Crystal & Symmetry & System & Theory & Vacancy-induced change in total magnetic moment [Bohr magnetons] \\
\hline
Y$_2$S$_3$O$_{12}$ & Pbcn, orthorhombic & neutral V$_{O}$ & ML-DFT (r2SCAN) & -0.002 \\
ZnCa$_2$NiPt$_2$ & Cmmm, orthorhombic & neutral V$_{Zn}$ & ML-DFT (r2SCAN) & 0.001 \\